Throughout this document, values are a machine-learned model's estimates of what the named functional would produce, not calculations or measurements. Some random noise has been added.

The predicted work of separation (relaxed separated slabs minus the joined interface, per unit area, with the impurity on its preferred side) for the Fe(110)-on-RuSi(110) (caesium chloride type) interface carrying 11.1 atoms of Cl per square nanometre (remark: this method has passed no lab check, and failed one on pairs that react), using ML-r²SCAN+rVV10, is 0.5 J/m2.
In the case of Cu(111) bonded to Ta-ended TaN(0001) (tungsten carbide structure) with B at 13.5 atoms per nm² in between (remark: this method has passed no lab check, and failed one on pairs that react), the interfacial work of separation (both surfaces relaxed, impurity retained by the one that binds it more strongly) from ML-r²SCAN+rVV10 is 3.3 J/m2.
In ML-hybrid DFT (HSE06), the binding energy (positive means attraction) for neutral defects associated with the zinc–zinc complex (Zn_i–Zn_i) in CuAu-type InGaAs2 (compositionally ordered alloy) is 0.8 eV.
Note that the ML-hybrid DFT (HSE06) binding energy Eb (neutral defects, energy cost of separating the pair) for the lithium–zirconium complex (Li_Si–Zr_i) in Si is 2.8 eV.
Estimated binding energy (positive if they attract) (between neutral defects) for the Zn-Sb pair (Zn_i–Sb_F) in fluorite calcium fluoride (ML-hybrid DFT (HSE06)): 3.81 eV.
In the ML-r²SCAN+rVV10 description of ZrN(001) (rock salt type) coated with Sn(100), with 11.5 atoms/nm² of O at the boundary (remark: this method has passed no lab check, and failed one on pairs that react), the relaxed film-substrate work of separation is 0.7 J/m2.
The table lists the ML-hybrid DFT (HSE06) pair binding energy (neutral defects, positive if bound) for B on Y's site next to Sc on Y's site in cubic Y2O3 (Ia-3) as 1.2 eV.
If ML-hybrid DFT (HSE06) is used for the dopant-decorated vacancy InV in diamond cubic Si (Fd-3m) with one Ta atom in an interstitial position attached, the resulting attachment energy (one extra neutral interstitial joining a neutral cluster, positive if bound) is 2.01 eV.
The short answer is that the ML-DFT (r2SCAN) interfacial dopant segregation energy for SiN0.52O1.22 on SiGe(001) with Al occupying one Si site at the interface (remark: an idealized interface; a learned potential made the glass) is about -0.5 eV.
For the interface between W(110) and WC-ended W2C(110) (ζ-Fe2N type) containing 8.8e14 Al atoms per square centimetre (remark: this method has passed no lab check, and failed one on pairs that react), the ML-r²SCAN+rVV10 work of adhesion (energy per area to part the interface into relaxed surfaces, leaving the impurity where the energy is lower) is about 3.5 J/m2.
The association energy (neutral pair from neutral constituents, isolated defects minus complex) for F on Si's site next to Hf on Si's site in zinc-blende SiGe (F-43m, an ordered alloy), according to ML-hybrid DFT (HSE06), is about 2.1 eV.
Checked the ML-hybrid DFT (HSE06) association energy (neutral pair from neutral constituents, isolated defects minus complex) for the cobalt-nitrogen pair (Co$_{\mathrm{Si}}$–N$_{\mathrm{i}}$) in 4H-carborundum and got 2.2 eV.
Turning to YGe (CrB type) on Si(111) with W at an interstitial site at the interface (remark: an idealized interface), the ML-DFT (r2SCAN) best-site segregation energy (interface minus semiconductor interior) amounts to -2.1 eV.
Turning to one Pd atom in an interstitial position attached to a complex of one vacancy and three Te on adjoining lattice sites in diamond-cubic Ge (Fd-3m) (remark: all defects neutral), the ML-hybrid DFT (HSE06) incremental interstitial binding energy amounts to 1.9 eV.
The ML-hybrid DFT (HSE06) number for the binding energy of the complex for neutral pair from neutral constituents (isolated defects minus complex) of Pd on Ga's site next to Zr on Ga's site in wurtzite GaN (P63mc) is 1.1 eV.
Estimated segregation energy (best interface site versus semiconductor bulk, negative values favour pile-up) for a single Pt interstitial located at the Si(001)/Cu2As boundary (remark: an idealized interface) (ML-DFT (r2SCAN)): -1.08 eV.
